These calculated values have been blurred a little, so none is exact

{"formula": "HfZrO4", "sg": "Pc", "case": "complex of a Sc_Hf substitution and Ta in place of one Hf atom, an ordered alloy", "xc": "approximate HSE06", "remark": "the host may rearrange around Sc_Hf(+1)", "Fermi-level-dependent binding energy at the host's own trapped hole's level [eV]": -0.13}
{"formula": "monoclinic HfO2", "case": "1NN complex of one N atom in an interstitial position with a single Sn atom replacing Hf", "xc": "approximate HSE06", "remark": "N_i(-3) can rearrange into a lower defect; the host may rearrange around N_i(-3); N_i can rearrange into a lower defect", "binding energy of the pair in charge state -3 [eV]": -0.07}